ML estimates for possibly hypothetical materials:

LuInS2 [No. 166] | ML-r²SCAN and r²SCAN+rVV10 | ε_inf: 7.8
BaP [No. 189] | ML-HSE06 | ε_inf: 6.6
La2AlMoO6 [No. 14] | ML-HSE06 | ε_inf: 4.8
Gd5Y3O12 [No. 24] | ML-HSE06 | ε_inf: 3.6
Li3PSe4 [Pmn21] | ML-r²SCAN | electronic contribution to the dielectric constant from r2SCAN: 4.5
Ga7Se10 [No. 155] | ML-r²SCAN | electronic contribution to the dielectric constant from r2SCAN: 6.4
Sc(HCO2)3 [No. 42] | ML-r²SCAN | ε_inf: 2.8
PrLu3Nb3AuO11 [No. 14] | ML-HSE06 | ε_inf: 6.4
Mn3Al12Zn3Mo3O32 [No. 2] | ML-HSE06 | ε_inf: 3.8
Ga4SnSb2S [No. 82] | ML-r²SCAN | electronic contribution to the dielectric constant from r2SCAN: 16
Ba2Ra6ZnMo3O18 [P-1] | ML-r²SCAN | electronic contribution to the dielectric constant from r2SCAN: 4.5
Ta4BiSb3O16 [No. 30] | ML-r²SCAN | electronic contribution to the dielectric constant from r2SCAN: 5.3
Ag2Nb4O11 [No. 167] | ML-HSE06 | ε_inf: 5.6
BaHfF6 [No. 166] | ML-r²SCAN | electronic contribution to the dielectric constant from r2SCAN: 2.4
SmY2O4I [No. 123] | ML-r²SCAN | ε_inf: 4.3
NiBi2Nb2O9 [No. 139] | ML-HSEsol | ε_inf: 5.9
GaAlTeO6 [P-31c] | ML-r²SCAN | ε_inf: 3.8
Sr3As14 [No. 14] | ML-r²SCAN | electronic contribution to the dielectric constant from r2SCAN: 9
SrZnNi(TaO4)2 [No. 2] | ML-HSE06 | ε_inf: 4.0
CuTe2Cl [No. 54] | ML-r²SCAN | electronic contribution to the dielectric constant from r2SCAN: 10
V2O2(Se2O5)(SeO3)2 [No. 7] | ML-r²SCAN | ε_inf: 4.5
Ca2MgFeSi4O12 [No. 5] | ML-r²SCAN+U and HSE06 | ε_inf: 2.9
Sr2YNbO6 [No. 14] | ML-r²SCANh | ε_inf: 4.0
Y2Te3 [No. 70] | ML-r²SCAN | electronic contribution to the dielectric constant from r2SCAN: 8
Ca2Ag(AsO4)2 [No. 82] | ML-HSE06 | ε_inf: 3.4
Ba4ThO6 [No. 167] | ML-HSE06 | ε_inf: 3.8
Zn2Mo3O8 [No. 194] | ML-HSE06 | ε_inf: 5.8
RbAuCl3 [Cmmm] | ML-HSE06 | ε_inf: 6.7
Li10Sc5Cu3F34 [No. 1] | ML-HSE06 | ε_inf: 2.4
RaSr5V2O8(AsO4)2 [No. 2] | ML-r²SCAN | ε_inf: 3.3
MnAl4Co2B2O13 [No. 8] | ML-r²SCAN+U | ε_inf: 3.8
Ba11Hf5S23 [No. 2] | ML-HSE06 | ε_inf: 5.7